Calculated results with some random noise added

According to approximate r2SCAN, C_Ge–V_Ge pair, q = 0 in Ge (diamond-cubic) (remark: The final single points moved r2SCAN's barrier by -0.16 eV, so it depends on the k-points, or on which electronic state a run finds; At the lowest form or the saddle a carrier is only weakly bound, and spreads over much of the supercell) has a kinetic barrier to long-range diffusion (in all three dimensions) of 1.94 eV.

At the approximate HSE06 level, Zr interstitial carrying total charge +4 in CdTe (zinc-blende) shows an activation energy for migration (in all three dimensions) of 1.74 eV.

At the approximate HSE06 level, the interstitial Si atom in the +4 charge state in LiTaO3 (rhombohedral) shows a migration barrier (in all three dimensions) of 2.23 eV.

According to approximate HSE06, N atom at an interstitial site, q = +3 in monoclinic HfO2 has an energy barrier for diffusion (excluding formation) (within the (1 0 0) plane) of 1.5 eV.

At the approximate HSE06 level, the -2 state of the Hf_Ga–V_Ga complex in GaSb (zinc-blende) (remark: At the lowest form or the saddle a carrier is only weakly bound, and spreads over much of the supercell) shows a kinetic barrier to long-range diffusion (in all three dimensions) of 2.11 eV.

At the approximate r2SCAN level, S(i) carrying total charge -2 in ZnTe [F-43m] (zinc-blende) shows a diffusion barrier (in all three dimensions) of 1.09 eV.

At the approximate r2SCAN level, mobile interstitial As carrying total charge -1 in ZnS (zinc-blende) shows an energy barrier for diffusion (excluding formation) (in all three dimensions) of 0.8 eV.

At the approximate r2SCAN level, interstitially diffusing O in Au [Fm-3m] (fcc) shows a migration energy (in all three dimensions) of 0.02 eV.

At the approximate HSE06 level, interstitial Al atoms, q = +3 in bixbyite In2O3 shows a hopping barrier for long-range diffusion (in all three dimensions) of 1.58 eV.

At the approximate HSE06 level, In on the C site paired with a C vacancy [-2] in C (diamond-cubic, unpaired electrons: 1) (remark: r2SCAN's barrier changed by -0.86 eV from the smaller supercell to the larger, so it may not be converged in the cell's size) shows a long-range migration barrier (in all three dimensions) of 10.24 eV.

According to approximate r2SCAN meta-GGA, vanadium migration by the interstitial mechanism in Al2O3 [C2/m] (θ-phase, charge +2, unpaired electrons: 3) (remark: r2SCAN's barrier changed by +0.36 eV from the smaller supercell to the larger, so it may not be converged in the cell's size; By the program's test, r2SCAN's top is a crossing of two electronic states, and not a smooth saddle) has a [0 1 0] migration barrier of 0.7 eV.

According to approximate r2SCAN, W_int in charge state +2 in HfZrO4 (ordered ferroelectric) has a kinetic barrier to long-range diffusion (along [0 0 1]) of 2.56 eV.

At the approximate r2SCAN level, interstitial K atoms carrying total charge +1 in silicon shows an energy barrier for diffusion (excluding formation) (in all three dimensions) of 1.34 eV.

According to approximate HSE06, interstitial Ag in charge state +2 in crystalline InGaZnO4, with Ga and Zn ordered in rows (unpaired electrons: 1) (remark: In r2SCAN a form with the displaced host atom further from the guest, or the host further rearranged, lies up to 0.2 eV below the lowest compact form) has a hopping barrier for long-range diffusion (along [0 1 0]) of 0.29 eV.

At the approximate r2SCAN level, Ni_Zr–V_Zr pair in ZrN (rock-salt) shows a kinetic barrier to long-range diffusion (in all three dimensions) of 3.21 eV.

According to approximate r2SCAN, Mg on Al moving with a neighbouring V_Al in charge state -4 in AlN (wurtzite) (remark: The guest and the vacancy have formal charges of one sign, so they may repel, and be kept together only by the definition) has a migration energy (within the (0 0 1) plane) of 3.07 eV.

According to approximate r2SCAN, the Cu_Ni-V_Ni pair in NiSi2 (fluorite-type) (remark: In r2SCAN the search met a form with two or more host atoms on other elements' sites, 2.9 eV under the path's top) has an energy barrier for diffusion (excluding formation) (in all three dimensions) of 2.75 eV.

At the approximate r2SCAN level, aluminum hopping via vacancies in GaP [F-43m] (zinc-blende, on Ga's site, paired with a vacancy of Ga, charge -3) shows a rate-limiting migration barrier (in all three dimensions) of 2.07 eV.

According to approximate r2SCAN, F_int(+1) in rutile TiO2 (remark: At the highest saddle the closed shell isn't the lowest electronic state) has an activation energy for migration (along [1 -1 0]) of 3 eV.

At the approximate HSE06 level, Ru migration by the interstitial mechanism in Y2O3 [Ia-3] (bixbyite, charge +2) (remark: At the highest saddle the closed shell isn't the lowest electronic state; If the spin changes on the way, to 2 unpaired electrons, the barrier in r2SCAN could be as low as 3.00 eV; If the spin changes on the way, to 2 unpaired electrons, the barrier in HSE06 could be as low as 3.08 eV; If the spin changes on the way, to 4 unpaired electrons, the barrier in r2SCAN in the smaller cell could be as low as 3.35 eV) shows a diffusion barrier (in all three dimensions) of 3.55 eV.

According to approximate HSE06, the -1 state of diffusing Cl interstitials in SrTiO3 (tetragonal) has a migration barrier (in all three dimensions) of 1.31 eV.

At the approximate r2SCAN level, interstitial Sb with charge +3 in zircon, ZrSiO4 shows a migration energy (along [0 0 1]) of 1.85 eV.

According to approximate r2SCAN, the S_O-V_O pair in charge state +2 in Y3Al5O12 (garnet) has a migration barrier (in all three dimensions) of 1.94 eV.

According to approximate r2SCAN, Zn_i in the 0 charge state in WS2 [P63/mmc] (bulk 2H) has a migration barrier (within the (0 0 1) plane) of 0.92 eV.